GaAlZnTe4 (space group C2/c) / ML-r2SCAN (remark: without LO-TO splitting) / top zone-centre optical mode 317 1/cm
Na2CeUSe4 (space group P2/m) / ML-r2SCAN+rVV10 (remark: without LO-TO splitting) / top zone-centre optical mode 193 1/cm
Zr3Ca2O8 (space group C2/m) / ML-r2SCAN (remark: without LO-TO splitting) / top zone-centre optical mode 659 1/cm
Fe3La4B4C2 (space group P4/mbm) / ML-r2SCAN (remark: without LO-TO splitting) / top zone-centre optical mode 1043 1/cm
LiNaRbCl3 (space group Cc) / ML-r2SCAN+rVV10 (remark: without LO-TO splitting) / top zone-centre optical mode 388 1/cm
CdPt2GeS4 (space group Pmn21) / ML-r2SCAN (remark: without LO-TO splitting) / top zone-centre optical mode 402 1/cm
EuMg4Te4Se (space group I-4) / ML-r2SCAN+rVV10 (remark: without LO-TO splitting) / top zone-centre optical mode 289 1/cm
BaGeB2O6 (space group R-3) / ML-r2SCAN (remark: without LO-TO splitting) / top zone-centre optical mode 1258 1/cm
SnYIr2 (space group R3m) / ML-r2SCAN (remark: without LO-TO splitting) / top zone-centre optical mode 206 1/cm
KRb2BaFeTi3Si4O18 (space group P1) / ML-r2SCAN+U (remark: without LO-TO splitting) / top zone-centre optical mode 1081 1/cm
Ni3CaCs4F12 (space group R-3m) / ML-r2SCAN+U (remark: without LO-TO splitting) / top zone-centre optical mode 490 1/cm
PdNF (space group P-1) / ML-r2SCAN+rVV10 (remark: without LO-TO splitting) / top zone-centre optical mode 2350 1/cm